All results below come from a machine-learned surrogate that estimates what the named method would give; none is a calculation or measurement. Some random noise has been added.

The best-site segregation energy (interface minus semiconductor interior) that ML-estimated DFT-r2SCAN assigns to the P_Si substitutional defect at an interface site in the Zr0.9Al0.1O1.95/Si(001) stack (remark: an idealized interface; a learned potential made the glass) is -0.6 eV.
Based on ML-estimated DFT-HSE06, the defect binding energy (pair and separate parts all uncharged, positive means bound) for an adsorbed Na atom and a single Ti atom replacing Mo on neighbouring sites in single-layer MoS2 is estimated at 2.3 eV.
With exchange and correlation described by ML-estimated r2SCAN+rVV10, the work of separation (relaxed separated slabs minus the joined interface, per unit area, with the impurity on its preferred side) for polar orthorhombic hafnia-structured ZrO2(210) covered first with N at 12.1 atoms per nm² and then with TiN(001) (remark: this method failed a lab check: a work of adhesion's change between two substrates) is 0.57 J/m^2.
Going by ML-estimated DFT-r2SCAN, the bulk-to-interface transfer energy (dopant energy at the best interface site minus that in the semiconductor) for an extra Ta atom between lattice sites at the interface between ScB2 and SiGe(001) (remark: an idealized interface) should be -2.4 eV.
Within ML-estimated DFT-HSE06, the complex binding energy (neutral pair from neutral constituents, positive if bound) for the copper-chlorine pair (Cu_i–Cl_O) in θ-alumina comes to -0.60 eV.
Based on ML-estimated DFT-r2SCAN, the work of separation for the CoAl(110)/tungsten carbide-structured TaN(10-10) interface with S at 0.14 monolayer coverage (remark: not checked against measurements) is estimated at 0.0 J/m^2.
This section concerns an extra C atom between lattice sites at the SiGe(001) face beneath a layer of IrSi (MnP type) (remark: an idealized interface), whose best-site segregation energy in ML-estimated DFT-r2SCAN is -2.7 eV.
The best-site segregation energy (interface minus semiconductor interior) that ML-estimated DFT-r2SCAN assigns to Nb (bcc) on Ge(001) with an extra Cr atom between lattice sites at the interface (remark: an idealized interface) is -2.4 eV.
Going by ML-estimated r2SCAN+rVV10, the separation energy per unit area (after relaxation, impurity kept on the side that minimizes the energy) for a layer of Al3Sc(111) on a substrate of AlF3(01-12) with Si at an areal density of 7.6 nm^-2 sandwiched between them (remark: this method failed a lab check: a work of adhesion's change between two substrates) should be 0.6 J/m^2.
Property: association energy (energy cost of separating the pair) for neutral defects; system: a gold–zinc defect pair (Au_Ge–Zn_Ge) in diamond-cubic germanium; ML-estimated DFT-HSE06 value: about 0.68 eV.
Checked the ML-estimated DFT-r2SCAN separation energy per unit area (after relaxation, impurity kept on the side that minimizes the energy) for Rh(001) on AlF3(10-10) with an amount of H equivalent to 1/2 ML where the two meet (remark: not checked against measurements) and got 0.0 J/m^2.
ML-estimated DFT-r2SCAN predicts the interface segregation energy for substitutional C in the interfacial region of Al (fcc)/Ge(001) (remark: an idealized interface) to be -1.65 eV.
Based on ML-estimated DFT-HSE06, the binding energy (positive if they attract) (between neutral defects) for Fe on B's site next to interstitial Au in BN (F-43m) is estimated at 3.1 eV.
If you need the relaxed separation energy per unit area for the NiAl(110)/WB(112) junction incorporating 0.15 ML of C (remark: not checked against measurements), ML-estimated DFT-r2SCAN gives 2.85 J/m^2.
The ML-estimated DFT-HSE06 functional places the binding energy (positive if they attract) (between neutral defects) for silicon-site antimony adjacent to an interstitial iron atom in zincblende Si0.5Ge0.5 (No. 216, an ordered alloy) at 0.0 eV.
ML-estimated DFT-HSE06 pair binding energy (neutral defects, positive means attraction) for the Ti_{Si}–Moᵢ center in Si: 1.7 eV.
